Estimates, from a fitted model

For each compound: ML-estimated Debye temperature [kelvin]; ML-estimated average volume per atom [Å³]
In4Fe3S10 | 251 21.5
SrAl3Pd | 348 20.4
CeIn4Ge12 | 239 21.0
LaAl6Co21Sb2P7 | 455 12.66
Fe3SnN | 365 11.84
GeSb4O7 | 293 15.86
Ge2MgZn | 306 19.22
ZnSiC2O6 | 454 12.16